Within ML-r²SCAN+rVV10, AlAs(110) covered by ZnSiAs$_{2}$(110) (remark: this method failed a lab check) is found to have an ideal work of separation of 1.84 J m⁻².
RbNdS$_{2}$(0001) covered by hexagonal CdS(11-20), fit 2 was studied in ML-r²SCAN+rVV10 (remark: this method failed a lab check), where its ideal work of separation equals 0.18 J m⁻².
Sr$_{2}$Ge(100) covered by MoSi$_{2}$(001) was studied in ML-r²SCAN+rVV10 (remark: this method failed a lab check), where its ideal work of separation equals 1.40 J m⁻².
Within ML-r²SCAN+rVV10, ZrCl$_{2}$(0001) covered by La$_{2}$Si$_{2}$O$_{7}$(001) (remark: this method failed a lab check) is found to have an ideal work of separation of 0.30 J m⁻².
Within ML-r²SCAN+rVV10, Hf$_{2}$Si(001) covered by In$_{2}$O$_{3}$(100) (remark: this method failed a lab check) is found to have an ideal work of separation of 4.30 J m⁻².
Within ML-r²SCAN+rVV10, CaTiSiO$_{5}$(100) covered by Er(0001) (remark: this method failed a lab check) is found to have an ideal work of separation of 2.11 J m⁻².
F-43m AlP(100) on Pcca BiGaO3(001) was studied in ML-r²SCAN+rVV10 (remark: this method failed a lab check), where its ideal work of separation equals 1.98 J m⁻².
Mg$_{3}$P$_{2}$(100) covered by SrS(100) was studied in ML-r²SCAN+rVV10 (remark: this method failed a lab check), where its ideal work of separation equals 0.73 J m⁻².
V$_{2}$B$_{3}$(111) covered by AuSn(10-11) was studied in ML-r²SCAN+rVV10 (remark: this method failed a lab check), where its ideal work of separation equals 2.30 J m⁻².
Within ML-r²SCAN+rVV10, CuGaS$_{2}$(101) covered by YP(100) (remark: this method failed a lab check) is found to have an ideal work of separation of 0.75 J m⁻².
P4mm BaTiO3(100) on I-42d CaMoN2(110) was studied in ML-r²SCAN+rVV10 (remark: this method failed a lab check), where its ideal work of separation equals 2.05 J m⁻².
Within ML-r²SCAN+rVV10, Zn$_{3}$Mo$_{2}$O$_{9}$(10-2) covered by BaMg$_{2}$Sb$_{2}$(0001), fit 2 (remark: this method failed a lab check) is found to have an ideal work of separation of 0.90 J m⁻².
GaAs(110) covered by YNbO$_{4}$(22-1) was studied in ML-r²SCAN+rVV10 (remark: this method failed a lab check), where its ideal work of separation equals 0.80 J m⁻².
Ac(100) covered by Na(100) was studied in ML-r²SCAN+rVV10 (remark: this method failed a lab check), where its ideal work of separation equals 0.64 J m⁻².
Within ML-r²SCAN+rVV10, SiC(110) (F-43m) covered by Th(111) (remark: this method failed a lab check) is found to have an ideal work of separation of 3.51 J m⁻².
YCu$_{5}$(0001) covered by KI(100) was studied in ML-r²SCAN+rVV10 (remark: this method failed a lab check), where its ideal work of separation equals 0.66 J m⁻².
Within ML-r²SCAN+rVV10, P4132 Ta3Al2C(100) on P213 CoSi(111) (remark: this method failed a lab check) is found to have an ideal work of separation of 4.61 J m⁻².
LaRhO$_{3}$(110) covered by Hf$_{3}$Ge$_{2}$(110) was studied in ML-r²SCAN+rVV10 (remark: this method failed a lab check), where its ideal work of separation equals 5.05 J m⁻².
cubic La$_{2}$O$_{3}$(110) covered by Pt(111) was studied in ML-r²SCAN+rVV10 (remark: this method failed a lab check), where its ideal work of separation equals 1.44 J m⁻².
Within ML-r²SCAN+rVV10, AlSb(110) covered by Pt(111) (remark: this method failed a lab check) is found to have an ideal work of separation of 2.90 J m⁻².
Rb$_{2}$TeCl$_{6}$(110) covered by LaYO$_{3}$(100) was studied in ML-r²SCAN+rVV10 (remark: this method failed a lab check), where its ideal work of separation equals 0.63 J m⁻².
Pm-3m KMgF3(100) on P213 ZrOS(110) was studied in ML-r²SCAN+rVV10 (remark: this method failed a lab check), where its ideal work of separation equals 0.79 J m⁻².
Within ML-r²SCAN+rVV10, MgO(100) covered by TmAu(100) (remark: this method failed a lab check) is found to have an ideal work of separation of 0.88 J m⁻².
TiMo(110) (Fd-3m) [bcc (110)] covered by ZrSiSe(001) was studied in ML-r²SCAN+rVV10 (remark: this method failed a lab check), where its ideal work of separation equals 2.13 J m⁻².
Ca$_{2}$Ge(011) covered by Si(100) was studied in ML-r²SCAN+rVV10 (remark: this method failed a lab check), where its ideal work of separation equals 1.80 J m⁻².
CdTe(110) covered by RbLaSe$_{2}$(10-14) was studied in ML-r²SCAN+rVV10 (remark: this method failed a lab check), where its ideal work of separation equals 0.39 J m⁻².
Within ML-r²SCAN+rVV10, Pd$_{7}$Se$_{4}$(010) covered by TaB$_{2}$(10-11) (remark: this method failed a lab check) is found to have an ideal work of separation of 2.43 J m⁻².
CuInS$_{2}$(101) covered by MgBr$_{2}$(0001) was studied in ML-r²SCAN+rVV10 (remark: this method failed a lab check), where its ideal work of separation equals 0.15 J m⁻².
Within ML-r²SCAN+rVV10, Y$_{2}$Si$_{2}$O$_{7}$(110) covered by Nb$_{2}$B$_{3}$(010) (remark: this method failed a lab check) is found to have an ideal work of separation of 1.63 J m⁻².
Within ML-r²SCAN+rVV10, CaCd$_{2}$Sb$_{2}$(10-11) covered by Ru(0001) (remark: this method failed a lab check) is found to have an ideal work of separation of 2.02 J m⁻².
Within ML-r²SCAN+rVV10, AgAlS$_{2}$(110) covered by CdCN$_{2}$(01-12) (remark: this method failed a lab check) is found to have an ideal work of separation of 0.85 J m⁻².
Within ML-r²SCAN+rVV10, FeSe$_{2}$(001) covered by CaZrO$_{3}$(010) (remark: this method failed a lab check) is found to have an ideal work of separation of 1.12 J m⁻².